A fitted model's guesses for real and hypothetical materials (not simulated directly):

compound; functional; remark; result
β-Al₀.₂₅In₀.₂₅Ga₁.₅O₃/β-In₀.₅Al₀.₅GaO₃ heterojunction, coherently strained to (010)-oriented β-Al₀.₂₅Ga₁.₇₅O₃; an ML model of a dielectric-dependent hybrid + SOC; this method failed a lab check; VBO (β-Al₀.₂₅In₀.₂₅Ga₁.₅O₃ relative to β-Al₀.₅In₀.₅GaO₃) -0.21 eV
SrZr0.75Hf0.25O3/KSbO3 on SrZr0.75Sn0.25O3(001); an ML model of a dielectric-dependent hybrid + SOC; this method failed a lab check; VBO (SrZr₀.₇₅Hf₀.₂₅O₃ relative to KSbO₃) -0.31 eV
KTa0.5Sb0.5O3/Ba0.5Pb0.5SnO3 on Sr0.5Pb0.5Sn0.75Ti0.25O3(001); an ML model of a dielectric-dependent hybrid + SOC; this method failed a lab check; VBO (KTa₀.₅Sb₀.₅O₃ relative to Ba₀.₅Pb₀.₅SnO₃) -0.48 eV
β-Al0.25In0.25Ga1.5O3/β-Al1.5In0.5O3 on β-Al0.5In0.25Ga1.25O3(010); an ML model of a dielectric-dependent hybrid + SOC; this method failed a lab check; VBO (β-Al₀.₂₅In₀.₂₅Ga₁.₅O₃ relative to β-Al₁.₅In₀.₅O₃) 0.26 eV
Sr0.5Pb0.5HfO3/Ba0.5Pb0.5Zr0.5Sn0.5O3 on Ba0.5Pb0.5Zr0.5Sn0.5O3(001); an ML model of a dielectric-dependent hybrid + SOC; this method failed a lab check; VBO (Sr₀.₅Pb₀.₅HfO₃ relative to Ba₀.₅Pb₀.₅Zr₀.₅Sn₀.₅O₃) 0.51 eV
Pb₀.₅Sr₀.₅TiO₃/KNbO₃ heterojunction, coherently strained to (001)-oriented KNbO₃; an ML model of a dielectric-dependent hybrid + SOC; this method failed a lab check; VBO (Sr₀.₅Pb₀.₅TiO₃ relative to KNbO₃) 0.85 eV
β-Al₀.₇₅In₀.₅Ga₀.₇₅O₃/β-Ga₀.₅Al₁.₅O₃ heterojunction, coherently strained to (010)-oriented β-Ga₂O₃; an ML model of a dielectric-dependent hybrid + SOC; this method failed a lab check; VBO (β-Al₀.₇₅In₀.₅Ga₀.₇₅O₃ relative to β-Al₁.₅Ga₀.₅O₃) 0.18 eV
β-Ga2O3/β-Al0.25In0.5Ga1.25O3 on β-AlGaO3(010); an ML model of a dielectric-dependent hybrid + SOC; this method failed a lab check; VBO (β-Ga₂O₃ relative to β-Al₀.₂₅In₀.₅Ga₁.₂₅O₃) -0.22 eV
SrTi₀.₅Hf₀.₅O₃/PbTi₀.₅Zr₀.₅O₃ heterojunction, coherently strained to (001)-oriented K₀.₅Na₀.₅TaO₃; an ML model of a dielectric-dependent hybrid + SOC; this method failed a lab check; VBO (SrHf₀.₅Ti₀.₅O₃ relative to PbZr₀.₅Ti₀.₅O₃) -1.23 eV
β-Ga₂O₃/β-Al₀.₇₅In₀.₅Ga₀.₇₅O₃ heterojunction, coherently strained to (010)-oriented β-AlGaO₃; an ML model of a dielectric-dependent hybrid + SOC; this method failed a lab check; VBO (β-Ga₂O₃ relative to β-Al₀.₇₅In₀.₅Ga₀.₇₅O₃) -0.12 eV
SrSnO₃/KTaO₃ heterojunction, coherently strained to (001)-oriented PrScO₃; an ML model of a dielectric-dependent hybrid + SOC; this method failed a lab check; VBO (SrSnO₃ relative to KTaO₃) -0.49 eV
AgNbO₃/YSc₀.₅Al₀.₅O₃ heterojunction, coherently strained to (001)-oriented SrGeO₃; an ML model of a dielectric-dependent hybrid + SOC; this method failed a lab check; VBO (AgNbO₃ relative to YAl₀.₅Sc₀.₅O₃) 1.15 eV
β-Ga₁.₂₅Al₀.₇₅O₃/β-In₀.₅Al₁.₅O₃ heterojunction, coherently strained to (2̄01)-oriented β-Ga₂O₃; an ML model of a dielectric-dependent hybrid + SOC; this method failed a lab check; VBO (β-Al₀.₇₅Ga₁.₂₅O₃ relative to β-Al₁.₅In₀.₅O₃) -0.06 eV
Ba₀.₅Pb₀.₅Hf₀.₂₅Sn₀.₇₅O₃/SrSn₀.₇₅Hf₀.₂₅O₃ heterojunction, coherently strained to (001)-oriented CaHf₀.₇₅Ge₀.₂₅O₃; an ML model of a dielectric-dependent hybrid + SOC; this method failed a lab check; VBO (Ba₀.₅Pb₀.₅Hf₀.₂₅Sn₀.₇₅O₃ relative to SrHf₀.₂₅Sn₀.₇₅O₃) 0.89 eV
Pb₀.₅Sr₀.₅HfO₃/CaHfO₃ heterojunction, coherently strained to (001)-oriented LSAT; an ML model of a dielectric-dependent hybrid + SOC; this method failed a lab check; VBO (Sr₀.₅Pb₀.₅HfO₃ relative to CaHfO₃) 1.23 eV
β-Ga₀.₅Al₁.₅O₃/β-Ga₂O₃ heterojunction, coherently strained to (010)-oriented β-Ga₂O₃; an ML model of a dielectric-dependent hybrid + SOC; this method failed a lab check; VBO (β-Al₁.₅Ga₀.₅O₃ relative to β-Ga₂O₃) -0.12 eV
BaSnO₃/SrTi₀.₅Zr₀.₅O₃ heterojunction, coherently strained to (001)-oriented AgNbO₃; an ML model of a dielectric-dependent hybrid + SOC; this method failed a lab check; VBO (BaSnO₃ relative to SrZr₀.₅Ti₀.₅O₃) -0.47 eV
β-Al₀.₂₅In₀.₂₅Ga₁.₅O₃/β-Ga₀.₅Al₁.₅O₃ heterojunction, coherently strained to (010)-oriented β-Ga₂O₃; an ML model of a dielectric-dependent hybrid + SOC; this method failed a lab check; VBO (β-Al₀.₂₅In₀.₂₅Ga₁.₅O₃ relative to β-Al₁.₅Ga₀.₅O₃) 0.14 eV
β-AlGaO₃/β-In₀.₅Al₁.₅O₃ heterojunction, coherently strained to (010)-oriented β-AlIn₀.₅Ga₀.₅O₃; an ML model of a dielectric-dependent hybrid + SOC; this method failed a lab check; VBO (β-AlGaO₃ relative to β-Al₁.₅In₀.₅O₃) 0.27 eV
β-Al₀.₅In₀.₂₅Ga₁.₂₅O₃/β-In₀.₂₅Al₀.₇₅GaO₃ heterojunction, coherently strained to (010)-oriented β-Al₀.₂₅In₀.₅Ga₁.₂₅O₃; an ML model of a dielectric-dependent hybrid + SOC; this method failed a lab check; VBO (β-Al₀.₅In₀.₂₅Ga₁.₂₅O₃ relative to β-Al₀.₇₅In₀.₂₅GaO₃) 0.08 eV
AgNbO₃/BiSc₀.₇₅Al₀.₂₅O₃ heterojunction, coherently strained to (001)-oriented KNbO₃; an ML model of a dielectric-dependent hybrid + SOC; this method failed a lab check; VBO (AgNbO₃ relative to BiAl₀.₂₅Sc₀.₇₅O₃) -0.01 eV
β-Ga₀.₇₅Al₁.₂₅O₃/β-In₀.₂₅Al₀.₇₅GaO₃ heterojunction, coherently strained to (001)-oriented β-Ga₂O₃; an ML model of a dielectric-dependent hybrid + SOC; this method failed a lab check; VBO (β-Al₁.₂₅Ga₀.₇₅O₃ relative to β-Al₀.₇₅In₀.₂₅GaO₃) -0.15 eV
SrTi₀.₅Hf₀.₅O₃/CaHfO₃ heterojunction, coherently strained to (001)-oriented Ba₀.₅Ca₀.₅HfO₃; an ML model of a dielectric-dependent hybrid + SOC; this method failed a lab check; VBO (SrHf₀.₅Ti₀.₅O₃ relative to CaHfO₃) 0.33 eV
PbHf0.5Ge0.5O3/SrZrO3 on SrTiO3(001); an ML model of a dielectric-dependent hybrid + SOC; this method failed a lab check; VBO (PbHf₀.₅Ge₀.₅O₃ relative to SrZrO₃) 1.19 eV